Values estimated by a neural network for possibly hypothetical materials (not calculations)

formula	method	remark	work of separation [J/m²]
interface between Nb(110) and Mo-terminated rhombohedral MoB2-type MoB2(0001)	ML-r2SCAN+rVV10	this method failed a lab check	5.1
Rh(111) on Al-ended Ti3AlC2(0001) (312 MAX structure)	ML-r2SCAN+rVV10	this method failed a lab check	4.9
interface between Pb(111) and δ-MoN-type MoN(10−10)	ML-r2SCAN+rVV10	this method failed a lab check	1.0
Pd(111) on TaN(001) (rock salt structure)	ML-r2SCAN+rVV10	this method failed a lab check	3.8
interface between TiN(001) and Ca-terminated orthorhombic perovskite-type CaSnO3(010)	ML-r2SCAN+rVV10	this method failed a lab check	1.0
interface between Ir(111) and rock salt-type CaO(110)	ML-r2SCAN+rVV10	this method failed a lab check	1.7
interface between Al(001) and orthorhombic perovskite-type LaScO3(010)	ML-r2SCAN+rVV10	this method failed a lab check	1.5
interface between Cu(001) and S-terminated 211 MAX-type Ti2SC(0001)	ML-r2SCAN+rVV10	this method failed a lab check	2.1